Surrogate-model predictions

Co$_2$Si (100) (Pnma) on an Au (110) (Fm$\bar{3}$m) substrate / ML-estimated r2SCAN+rVV10 / work of separation 3.03 J/m²
Pm-3m PrHg(100) on Fm-3m ScS(100) / ML-estimated r2SCAN+rVV10 / work of separation 1.75 J/m²
Ce(001) on MgF2(101) (rutile structure) / ML-estimated r2SCAN+rVV10 (remark: this method failed a lab check: a work of adhesion's change between two substrates) / work of separation 0.78 J/m²
Fm-3m NbC(100) on I-4 Zr3Te(100) / ML-estimated r2SCAN+rVV10 / work of separation 2.46 J/m²